Learned estimates of DFT results for known or invented materials (not calculations)

We ran ML-r2SCAN and HSE06 on GaO4 (No. 14) and found that its optical birefringence is 0.127.
We ran ML-r2SCAN, of the electrons alone, at long wavelengths on NaErF4 (I41/amd) and found that its optical birefringence is 0.016.
When Rb2Mn2FeF8 (I4/mmm) is calculated with ML-r2SCAN+U and HSE06, the optical birefringence is 0.006.
When In2Hf2O7 (C2/m) is calculated with ML-HSE06 hybrid DFT, the optical birefringence is 0.048.
When MnO6Pb2U (No. 14) is calculated with ML-r2SCAN meta-GGA, the optical birefringence is 0.069.
We ran ML-r2SCAN and r2SCAN+rVV10 on Be3CdTe4 (No. 215) and found that its optical birefringence is 0.003.
We ran ML-HSE06, of the electrons alone, at long wavelengths on ordered Sc0.5In0.125Al0.375N (No. 152) and found that its optical birefringence is 0.048.
When ordered Ba0.75Sr0.25F2 (No. 139) is calculated with ML-HSE06 hybrid DFT, the optical birefringence is 0.000.